Learned estimates of DFT results for real and hypothetical materials (not calculations):

Task: estimate the ML-r2SCAN+rVV10 result for Fd-3m La2Hf2O7(110) on Fm-3m CaSe(100) (remark: this method failed a lab check).
Answer: interface separation energy 0.57 J/m²

Q: What does ML-r2SCAN+rVV10 give for the cubic NaCl(100)/hexagonal MoTe<sub>2</sub>(0001) interface (remark: this method failed a lab check)?
A: The interface separation energy is 0.23 J/m².

Task: estimate the ML-r2SCAN+rVV10 result for the rhombohedral Sb(0001)/orthorhombic Ti<sub>9</sub>Se<sub>2</sub>(010) interface (remark: this method failed a lab check).
Answer: interface separation energy 1.16 J/m²

Task: estimate the ML-r2SCAN+rVV10 result for P4/nmm AgLaOS(001) on I-42d CuGaSe2(101) (remark: this method failed a lab check).
Answer: interface separation energy 0.90 J/m²

Task: estimate the ML-r2SCAN+rVV10 result for the cubic FeNi<sub>3</sub>(100)/tetragonal CsAgO(110) interface (remark: this method failed a lab check).
Answer: interface separation energy 1.17 J/m²

Q: What does ML-r2SCAN+rVV10 give for the tetragonal Sn(100)/cubic KBr(110) interface (remark: this method failed a lab check)?
A: The interface separation energy is 0.28 J/m².

Task: estimate the ML-r2SCAN+rVV10 result for the TiO<sub>2</sub>(100) (P4<sub>2</sub>/mnm)/delafossite PtCoO<sub>2</sub>(0001) interface (remark: this method failed a lab check).
Answer: interface separation energy 2.82 J/m²

Q: What does ML-r2SCAN+rVV10 give for the tetragonal KN<sub>3</sub>(001)/cubic BaSe(100) interface (remark: this method failed a lab check)?
A: The interface separation energy is 0.35 J/m².